formula & symmetry & method & remark & maximum zone-center phonon frequency (no LO-TO splitting) [cm-1] \\
\hline
Sr$_3$Sb$_2$O & Pbam, orthorhombic & ML-r²SCAN+rVV10 & without LO-TO splitting & 360 \\
CuRhF$_5$ & P-1, triclinic & ML-r2SCAN & without LO-TO splitting & 587 \\
CaGe$_3$Se$_4$ & Pm, monoclinic & ML-r²SCAN+rVV10 & without LO-TO splitting & 251 \\
Ba$_4$Cr$_3$O$_{10}$ & I4/mmm, tetragonal & ML-r²SCAN+U & without LO-TO splitting & 588 \\
Au3SmS3 & R3c & ML-r2SCAN & without LO-TO splitting & 362 \\
Dy2MgSO3 & Cm & ML-r2SCAN & without LO-TO splitting & 605 \\
CaLaCrSnO$_6$ & Pc, monoclinic & ML-r²SCAN+U & without LO-TO splitting & 718 \\
C$_{26}$H$_{40}$O$_2$ & P-1, triclinic & ML-PBEsol+U & without LO-TO splitting & 3056 \\
CuMnGa$_4$S$_8$ & R3m, rhombohedral & ML-r2SCAN & without LO-TO splitting & 389 \\
Rb$_2$PtO$_3$ & P-3m1, trigonal & ML-r2SCAN & without LO-TO splitting & 620 \\
C$_{18}$H$_{16}$O$_3$ & P-1, triclinic & ML-r2SCAN & without LO-TO splitting & 3147 \\
HfReS$_5$ & P-1, triclinic & ML-r2SCAN & without LO-TO splitting & 477 \\
Ba$_2$MgAl$_2$P$_4$ & R3m, rhombohedral & ML-r²SCAN+rVV10 & without LO-TO splitting & 429 \\
La2MgAl7 & P-4m2 & ML-r2SCAN & without LO-TO splitting & 375 \\
Ho$_2$V$_2$C$_3$ & C2/m, monoclinic & ML-r2SCAN & without LO-TO splitting & 734 \\
SiAs2S5 & P-1 & ML-r²SCAN+rVV10 & without LO-TO splitting & 578 \\
Cu$_2$MgTiO$_4$ & C2/m, monoclinic & ML-r²SCAN+U & without LO-TO splitting & 725 \\
Bi2MgTiO6 & R3 & ML-r²SCANh & without LO-TO splitting & 717 \\
Sr$_2$LaCu$_3$O$_7$ & Pmmm, orthorhombic & ML-r2SCAN & without LO-TO splitting & 599 \\
Mg$_6$AgIn$_5$ & Pnma, orthorhombic & ML-r2SCAN & without LO-TO splitting & 240 \\
Ca9Y2Sn5O8 & P-6 & ML-r2SCAN & without LO-TO splitting & 514 \\
Rb$_6$InSbH$_4$SeS$_3$ & Cmcm, orthorhombic & ML-r²SCAN+rVV10 & without LO-TO splitting & 1928 \\
ferric titanate (Fe$_2$TiO$_5$) & Cmcm, orthorhombic & ML-r2SCAN & without LO-TO splitting & 771 \\
CuAlSi2N4 & I-4 & ML-r²SCAN+rVV10 & without LO-TO splitting & 918 \\
gallium niobate (GaNbO$_4$) & I4$_1$md, tetragonal & ML-r2SCAN & without LO-TO splitting & 850 \\
Fr$_3$KAg$_2$IF$_{13}$ & P-1, triclinic & ML-r2SCAN & without LO-TO splitting & 564 \\
Ga$_4$SbAs$_3$Se$_4$ & Pbam, orthorhombic & ML-r2SCAN & without LO-TO splitting & 288 \\
divanadium pentasulfide (V$_2$S$_5$) & Pca2$_1$, orthorhombic & ML-r²SCAN+U & without LO-TO splitting & 528 \\
Mn2PtS6 & C2/m & ML-r²SCAN+rVV10 & without LO-TO splitting & 373 \\
Ag$_2$HgIn & Pmmn, orthorhombic & ML-r2SCAN & without LO-TO splitting & 144 \\
Hf$_6$C$_3$N$_2$ & C2/m, monoclinic & ML-r2SCAN & without LO-TO splitting & 665 \\
Mg$_3$NiO$_4$ & R-3m, rhombohedral & ML-r²SCAN+U & without LO-TO splitting & 613 \\